Rough figures, taken from calculations and perturbed at random

Calculations on Bi on Si's site next to P on Si's site in diamond cubic Si (space group Fd-3m) with approximate HSE06 yield an Eb (positive means attraction) for (Bi_Si-P_Si) (q = 0) from Bi_Si (q = 0) + P_Si (q = +1) + e⁻ of 0.75 eV.

With approximate HSE06, we obtain for migration of the S interstitial in ordered Hf0.5Zr0.5O2 (space group Pc, No. 7) (ordered ferroelectric, doubly negative) (remark: In r2SCAN a form with the displaced host atom further from the guest, or the host further rearranged, lies up to 0.2 eV below the lowest compact form) a barrier to migration along the (0 1 0) plane of 0.92 eV.